To the reader: each result here is what a machine-learned model estimates the named functional would give, not a calculation or measurement. Some random noise has been added.

Within the ML-HSE06 approximation, the incremental binding energy (separate cluster and interstitial minus the combined complex, all neutral) for the complex formed when a single Al interstitial joins a dopant-vacancy complex of composition Zn3V in Ge takes the value 3.2 eV.
The ML-HSE06 pairing energy for neutral pair from neutral constituents (positive means attraction) for an In–vacancy defect pair (In_Ge–V_Ge) in zinc-blende SiGe (chemically ordered alloy) is 1.4 eV.
ML-HSE06 puts the association energy (positive if bound) for neutral pair from neutral constituents for Br on Si's site next to Te on Si's site in diamond cubic Si (Fd-3m) at about 2.08 eV.
Within the ML-HSE06 approximation, the binding energy Eb (> 0 is attractive) for neutral defects for a substitutional Re impurity next to Nb in an interstitial position in α-Ge takes the value 2.5 eV.
Next is a defect pair of the Pt interstitial and Nb substituting for Ge in zinc-blende Si$_{0.5}$Ge$_{0.5}$ (F$\bar{4}$3m, atomically ordered alloy), where ML-HSE06 puts the pairing energy for neutral pair from neutral constituents (isolated defects minus complex) at 2.88 eV.
For a system consisting of a Sr–Mo defect pair (SrGe–MoGe) in α-germanium, the ML-HSE06 E_bind for neutral pair from neutral constituents (positive = bound) is 2.04 eV.
For a system consisting of a Pt$_{i}$-Mg$_{Si}$ pair in zinc-blende Si$_{0.5}$Ge$_{0.5}$ (ordered alloy structure), the ML-HSE06 binding energy E$_b$ (neutral pair from neutral constituents, energy cost of separating the pair) is 1.6 eV.
For a Ba_Si-Sb_Si pair in diamond cubic Si (Fd-3m, cubic), we find the ML-HSE06 binding energy (positive if they attract) (between neutral defects) to be 1.78 eV.
For reference, the ML-HSE06 capture energy (drop in energy on adding one neutral interstitial to the neutral cluster) for diamond-cubic Ge (Fd-3m) containing the Cu_i defect attached to a cluster of two Al substituted next to a vacancy is 2.9 eV.
Turning to germanium (Ge) containing an interstitial Nb atom attached to a cluster of one Si substituted next to a vacancy (remark: all defects neutral), the ML-HSE06 incremental interstitial binding energy amounts to 3.3 eV.
In this work, the pair binding energy (neutral defects, > 0 is attractive) for the Ba–Na complex (Ba$_{\mathrm{Si}}$–Na$_{\mathrm{Si}}$) in zinc-blende SiGe (F$\bar{4}$3m, #216, ordered arrangement of the alloy atoms) at the ML-HSE06 level is 1.95 eV.
In this work, the E_b (> 0 is attractive) for neutral pair from neutral constituents for Br on Si's site next to interstitial B in diamond cubic Si (Fd-3m) at the ML-HSE06 level is 3.8 eV.
